Estimated by a model fitted to DFT

formula & symmetry & case & theory & result \\
\hline
hexagonal La2O3 & P-3m1 & nearest-neighbor pair of a Ni_La substitution and a Hf atom occupying a La site & ML-HSE06 & fixed-charge binding energy (q = -2) 0.7 eV \\
wurtzite AlN & - & nearest-neighbour configuration of Sn occupying one Al site and the O_i defect & estimated HSE06 & energy lowering upon pairing, Sn_Al(+1) + O_i(-2) → Sn_Al–O_i(-1) 1.43 eV \\
InGaZnO4 & P2/m & extra H atom between lattice sites and the Sb-on-Ga substitution on neighbouring sites, an ordered alloy & ML-predicted HSE06 & energy lowering upon pairing, Sb_Ga(+2) + H_i(+1) → Sb_Ga–H_i(+3) -0.69 eV \\
bulk 2H-MoS2 & - & vacancy of S next to interstitial N & ML-predicted HSE06 & fixed-charge binding energy (q = -1) 2.22 eV \\
monoclinic HfO2 & P21/c & nearest-neighbor pair of a potassium interstitial and a tin atom occupying a hafnium site & estimated HSE06 & binding energy of the +1 complex 0.22 eV \\
rutile SnO2 & P42/mnm & Cl on the O site beside substitutional As on the O sublattice & ML-predicted HSE06 & binding energy, neutral complex from neutral partners 1.34 eV \\
ZrSiO4 & I41/amd & Na on Si's site next to interstitial Fe & estimated HSE06 & binding energy (positive if they attract) (Fermi level at mid-gap) 2.31 eV \\
zinc-blende SiC & - & Al on Si's site next to Al on Si's site & estimated HSE06 & binding energy for E_F pinned at mid-gap -0.52 eV \\
monoclinic ZrO2 & P21/c & Y_Zr-N_i pair & ML-predicted HSE06 & energy gain upon Y_Zr(0) + N_i(+3) → Y_Zr–N_i(+3) 0.72 eV \\
zinc-blende InP & F-43m & Al_In-P_In pair & ML-predicted HSE06 & binding energy (attraction positive) for Al_In(0) + P_In(+1) → Al_In–P_In(+1) 0.04 eV \\
wurtzite GaN & - & Cl_i defect and the Na_Ga substitutional defect side by side & ML-predicted HSE06 & energy gain upon Na_Ga(-1) + Cl_i(+1) → Na_Ga–Cl_i(0) 1.56 eV \\
silicon & - & Al_Si substitution next to a Pd atom occupying a Si site & estimated HSE06 & binding energy (positive if they attract) (Al_Si(-1) + Pd_Si(+2) → Al_Si–Pd_Si(+1)) 1.25 eV \\